# Properties predicted by machine learning (not calculations)

| Formula | Space group | System | Theory | Remark | Result |
|---|---|---|---|---|---|
| HfZn | R-3m | - | ML-r2SCAN+rVV10 | - | average acoustic velocity 2.59 km/s |
| Al3CrO6 | R3 | - | ML-r2SCAN+U | - | electron effective mass in the ab plane 10.5 mₑ |
| Ba4SnTi2O10 | Cmce | - | ML-DFT-r2SCAN | - | max. phonon frequency 802 1/cm |
| Cu3Zn3Si | Cm | - | ML-DFT-r2SCAN | - | ε2 at 1 eV excluding the intraband (Drude) term 32.1 |
| Bi4MgGe3O13 | P63 | calculated at 300 K | ML-DFT-r2SCAN | - | anharmonic phonon linewidth as a percentage of phonon frequency (weighted by heat capacity) 5.39 |
| SrSn2As2(0001) on top of MgGeAs2(001), fit 2 | - | - | ML-r2SCAN+rVV10 with HSE06 band edges | this method failed a lab check | Schottky barrier height for holes 0.63 eV |
| LaTiSbS6 (10-10) surface | P-31c | from the bulk band edges | ML-DFT-HSE06 | - | CBM depth below vacuum 5.30 eV |
| TlCuAsO4 | C2/c | - | ML-DFT-r2SCAN | - | vibrational free energy at 200 K 42.4 meV per atom |
| V4MoRu5 | P4/mmm | - | ML-DFT-r2SCAN | - | wavelength of the reflectance dip 574 nm |
| SmRhC4 | Pbam | - | ML-DFT-r2SCAN | - | R at λ = 450 nm 35.4 % |
| ScGaSn | P-6m2 | - | ML-DFT-r2SCAN | - | perceptual lightness L* 80.2 |
| SnAl3 | P63/mmc | - | ML-DFT-r2SCAN | - | ε2 at 1.5 eV excluding the intraband (Drude) term 40.2 |
| C2H8Cl2CuN4 (11-1) surface | C2/c | from the bulk band edges | ML-DFT-HSE06 | - | CBM depth below vacuum 4.26 eV |
| C9H12N2O5 | P21 | - | ML-r2SCAN+SOC | - | r2SCAN gap with SOC 3.70 eV |
| Mg2Pt9Au | P4/mmm | - | ML-DFT-r2SCAN | - | width of the hyperbolic region 0.000 eV |
| Ba10Zn5In2Ag3 | Immm | - | ML-DFT-r2SCAN | - | Pugh ratio (K/G) 1.83 |
| BaCo(CO3)F2 | P63 | - | ML-r2SCAN+U and HSE06 | - | maximum longitudinal piezoelectric voltage coefficient 35 mV m/N |
| C9H19ClN2O2S2Cr | Pc | - | ML-r2SCAN+rVV10 | - | effective mass of holes in the c direction 15.5 mₑ |
| K3NaSnBi | P-4 | - | ML-DFT-r2SCAN | - | root mean square (RMS) electron velocity on the Fermi surface 2.70 ×10⁵ m/s |
| Si0.0625Ge0.9375/Ge0.875Sn0.125 on Si0.59Ge0.41(001) | - | - | ML-HSE06+SOC | - | predicted band gap Eg of Si0.0625Ge0.9375 0.67 eV |
| Hf5Al | P-62m | - | ML-DFT-r2SCAN | - | R at λ = 450 nm 55.7 % |
| Ba2LaHf2Sc | Cmcm | - | ML-DFT-r2SCAN | - | real dielectric function ε1(633 nm) -4.6 |
| Cd2ZnTe2Se | Cm | - | ML-r2SCAN shifted to the HSE06 gap | - | refractive index n (λ → ∞) 2.63 |
| Ho4BiS2 | Cmcm | - | ML-DFT-r2SCAN | - | R at λ = 633 nm 44.0 % |